Rough figures, taken from calculations and perturbed at random

fcc Au, Pt(Au) diffusing via V(Au) by approximate r2SCAN -> kinetic barrier to long-range diffusion (in all three dimensions) 0.39 eV
baddeleyite-type HfO2, La on Hf's site next to Sn on Hf's site by approximate HSE06 (remark: the host may rearrange around La_Hf–Sn_Hf(+1); the host may rearrange around La_Hf(+1)) -> pair binding energy at total charge +1 0.7 eV
silicon, In_Si-Cu_i pair by approximate HSE06 -> binding energy (positive if they attract) (In_Si(-1) + Cu_i(+1) → In_Si–Cu_i(0)) 0.6 eV
4H-SiC, B_C substitutional defect in the first coordination shell of B on the C sublattice by approximate HSE06 -> fixed-charge binding energy (q = -2) -0.39 eV
InGaZnO4 (P2/m), one Ga atom in place of a host Zn atom and W substituting for In side by side, an ordered alloy by approximate HSE06 (remark: Ga_Zn–W_In(+4) may not be converged; W_In(+3) may not be converged) -> binding energy (positive if they attract) (Fermi level at the valence band's top) -0.88 eV
sapphire (Al2O3), single Zr atom replacing Al and substitutional Cl on the O site side by side by approximate HSE06 (remark: Cl_O–Zr_Al(-2) has rearranged away from the named sites; the host may rearrange around Cl_O–Zr_Al(-2); the host may rearrange around Cl_O(-1)) -> association energy for Cl_O(-1) + Zr_Al(-1) → Cl_O–Zr_Al(-2) 1.55 eV
AlAs, As-site Sb with an adjacent As vacancy in charge state +1, zinc-blende by approximate r2SCAN (remark: The lowest form's or the saddle's largest moves, in the smaller cell and then in HSE06, add up to over 0.8 Å, so HSE06's value is less sure) -> kinetic barrier to long-range diffusion (in all three dimensions) 2.55 eV
alpha-quartz SiO2 (P3221), 1NN complex of interstitial H with Mg occupying one Si site by approximate HSE06 (remark: Mg_Si–H_i(-3) is lower with its parts further apart; the host may rearrange around Mg_Si–H_i(-3); Mg_Si–H_i(-3) may not be converged) -> binding energy (attraction positive) for Mg_Si(-2) + H_i(-1) → Mg_Si–H_i(-3) -1.14 eV
HfZrO4 (Pc), substitutional scandium on the hafnium sublattice beside carbon at an oxygen site, an ordered alloy by approximate HSE06 (remark: the host may rearrange around C_O–Sc_Hf(+3)) -> transition level above valence band (+3/+2) 3.13 eV
HfSiO4 (I41/amd), interstitially diffusing Na carrying total charge +1, zircon-type by approximate r2SCAN -> kinetic barrier to long-range diffusion (along [0 0 1]) 0.04 eV
rutile TiO2, Mg substituting for Ti next to interstitial H by approximate HSE06 (remark: sensitive to the host's soft mode; the host may rearrange around Mg_Ti–H_i(+2); the host may rearrange around Mg_Ti–H_i(+1)) -> transition level for +2/+1 relative to the VBM 0.37 eV
In0.5Ga0.5As, with In and Ga in alternate (001) planes (the real alloy is mostly random), nearest-neighbor pair of a V_In vacancy and a Si atom occupying an In site by approximate HSE06 (remark: v_In can rearrange into a lower defect) -> binding energy (positive if they attract) (Si_In(+1) + v_In(-1) → Si_In–v_In(0)) -0.13 eV
AlN, mobile interstitial Mn in the +2 charge state, wurtzite, unpaired electrons: 5 by approximate r2SCAN -> migration barrier (within the (0 0 1) plane) 1 eV
In2O3 (Ia-3), migration of interstitial palladium, bixbyite, charge +2, unpaired electrons: 2 by approximate r2SCAN (remark: The lowest form's or the saddle's largest moves, in the smaller cell and then in HSE06, add up to over 0.8 Å, so HSE06's value is less sure; If the spin changes on the way, to 0 unpaired electrons, the barrier in r2SCAN could be as low as 1.35 eV; If the spin changes on the way, to 0 unpaired electrons, the barrier in HSE06 could be as low as 1.25 eV) -> kinetic barrier to long-range diffusion (in all three dimensions) 1.85 eV
wurtzite BeO, substitutional Li on the Be site and a single F atom replacing O on neighbouring sites by approximate HSE06 -> complex binding energy for total charge -2 -0.04 eV
monoclinic ZrO2, N on the O sublattice adjacent to Al on the Zr sublattice by approximate HSE06 (remark: the host may rearrange around N_O(+3)) -> binding energy of the complex formed via Al_Zr(-1) + N_O(+3) → Al_Zr–N_O(+2) 3.44 eV
zinc-blende GaAs (F-43m), sulfur at an arsenic site paired with tellurium substituting for arsenic by approximate HSE06 -> binding energy for S_As(+1) + Te_As(+1) → S_As–Te_As(+2) -0.33 eV
zinc-blende ZnTe, extra H atom between lattice sites paired with Cl substituting for Te at nearest-neighbour distance by approximate HSE06 -> binding energy of the neutral pair 3.06 eV
YF3, Ca on interstitial sites carrying total charge +2, orthorhombic by approximate r2SCAN -> migration enthalpy (along [0 1 0]) 1.54 eV
rock-salt MgO, nearest-neighbor pair of a H_i interstitial and a nitrogen atom occupying an oxygen site by approximate HSE06 (remark: N_O–H_i(+4) may not be converged) -> transition level for +4/+1 relative to the VBM 0.12 eV
LaAlO3, +4 state of Zr_i, rhombohedral by approximate r2SCAN (remark: In r2SCAN a form with the displaced host atom further from the guest, or the host further rearranged, lies up to 0.5 eV below the lowest compact form) -> kinetic barrier to long-range diffusion (in all three dimensions) 2.62 eV
wurtzite GaN (P63mc), C_Ga-V_Ga complex by approximate HSE06 -> transition level above valence band (+2/+1) 0.68 eV
h-BN (P63/mmc), complex of a single N vacancy and substitutional C on the B site at nearest-neighbour separation by approximate HSE06 (remark: C_B–v_N can rearrange into a lower defect) -> binding energy of the complex formed via C_B(-1) + v_N(-1) → C_B–v_N(-2) 3.93 eV
cubic Y2O3 (Ia-3), complex of one Al atom in place of a host Y atom and one Al atom in place of a host Y atom at nearest-neighbour separation by approximate HSE06 -> binding energy (positive if they attract) (Fermi level at mid-gap) 0.33 eV
zinc-blende CdTe, first-neighbour pair formed by Ag occupying one Cd site and the Cl-on-Te substitution by approximate HSE06 -> neutral complex dissociation energy 2.34 eV
wurtzite ZnO, F substituting for O paired with a H interstitial by approximate HSE06 -> binding energy of the neutral pair -0.33 eV
diamond-cubic Ge (Fd-3m), C on Ge's site next to In on Ge's site by approximate HSE06 -> Fermi-level-dependent binding energy at the valence band's top 0.3 eV
β-Ga2O3, Hf substituting for Ga directly beside the Be-on-Ga substitution by approximate HSE06 -> +1/0 thermodynamic level (from VBM) 0.44 eV
C (Fd-3m), -1 state of H atom at an interstitial site, diamond-cubic by approximate r2SCAN -> migration barrier (in all three dimensions) 2.54 eV
bulk 2H-MoS2, C_S-Nb_Mo pair by approximate HSE06 -> stabilization energy of the pair in C_S(-1) + Nb_Mo(-1) → C_S–Nb_Mo(-2) -0.37 eV
rutile GeO2, nearest-neighbour pair of the Si_Ge substitutional defect and the O monovacancy by approximate HSE06 -> binding energy (positive if they attract) (Si_Ge(0) + v_O(0) → Si_Ge–v_O(0)) 0.43 eV
zircon, ZrSiO4, P atom occupying a Si site by approximate HSE06 (remark: some electrons of P_Si(-3) may be the host's own) -> transition level above valence band (-1/-3) 6.84 eV